Surrogate-model predictions

crystal & space group & case & functional & result \\
\hline
monoclinic zirconia & P2$_1$/c & scandium at the zirconium position next to beryllium at the zirconium position & surrogate DFT-HSE06 & pairing energy (Be$_\text{Zr}^{2-}$ + Sc$_\text{Zr}^{-}$ -> (Be$_\text{Zr}$-Sc$_\text{Zr}$)$^{3-}$, positive means attraction) -0.19 eV \\
germanium-I & - & oxygen interstitial defect next to gallium at a substitutional site & estimated DFT-HSE06 & pairing energy (Ga$_\text{Ge}^{-}$ + O$_\text{i}^{0}$ -> (Ga$_\text{Ge}$-O$_\text{i}$)$^{-}$, positive means attraction) 0.12 eV \\
4H-silicon carbide & P6$_3$mc & manganese interstitial defect next to a silicon vacancy & surrogate DFT-HSE06 & pairing energy (V$_\text{Si}^{-}$ + Mn$_\text{i}^{0}$ -> (V$_\text{Si}$-Mn$_\text{i}$)$^{-}$, positive means attraction) 4.69 eV \\
alpha-alumina & - & silicon at the aluminum position next to lithium at the aluminum position & estimated DFT-HSE06 & pairing energy (Li$_\text{Al}^{2-}$ + Si$_\text{Al}^{+}$ -> (Li$_\text{Al}$-Si$_\text{Al}$)$^{-}$, positive means attraction) 1.14 eV \\
wurtzite zinc oxide & P6$_3$mc & chromium interstitial defect next to aluminum at the zinc position & estimated DFT-HSE06 & pairing energy (Fermi level at the valence band maximum, positive means attraction) -1.57 eV \\
polar orthorhombic hafnium oxide & Pca2$_1$ & interstitial oxygen next to arsenic at the hafnium position & ML-predicted DFT-HSE06 & pairing energy (As$_\text{Hf}^{+}$ + O$_\text{i}^{2-}$ -> (As$_\text{Hf}$-O$_\text{i}$)$^{-}$, positive means attraction) 1 eV \\
ordered Hf$_{0.5}$Zr$_{0.5}$O$_2$ & Pc & phosphorus at the zirconium position next to lutetium at the zirconium position, ordered alloy structure & ML-DFT-HSE06 & pairing energy (neutral pair from neutral constituents, positive means attraction) 4.41 eV \\
2H-tungsten diselenide & - & phosphorus at the selenium position next to lithium at the tungsten position & ML-predicted DFT-HSE06 & pairing energy (Li$_\text{W}^{+}$ + P$_\text{Se}^{0}$ -> (Li$_\text{W}$-P$_\text{Se}$)$^{+}$, positive means attraction) 1.03 eV \\
diamond cubic silicon & - & selenium at a substitutional site next to silver at a substitutional site & surrogate DFT-HSE06 & pairing energy (Ag$_\text{Si}^{0}$ + Se$_\text{Si}^{+}$ -> (Ag$_\text{Si}$-Se$_\text{Si}$)$^{+}$, positive means attraction) 1.76 eV \\
wurtzite gallium nitride & - & titanium at the gallium position next to strontium at the gallium position & estimated DFT-HSE06 & pairing energy (neutral pair from neutral constituents, positive means attraction) 2.97 eV \\
alpha-quartz germanium dioxide & - & titanium at the germanium position next to lithium at the germanium position & surrogate DFT-HSE06 & pairing energy (Li$_\text{Ge}^{0}$ + Ti$_\text{Ge}^{0}$ -> (Li$_\text{Ge}$-Ti$_\text{Ge}$)$^{0}$, positive means attraction) 0.95 eV \\
bixbyite indium oxide & Ia-3 & chlorine at the oxygen position next to beryllium at the indium position & ML-DFT-HSE06 & pairing energy (Fermi level at the conduction band minimum, positive means attraction) 1.37 eV \\